| crystal | symmetry | case | method | remark | VBM depth below vacuum [eV] |
|---|---|---|---|---|---|
| LaNdAlC3N7 | Pbcn, orthorhombic | (110) surface plane | ML-DFT-r2SCAN | 4f levels left out | 5.60 |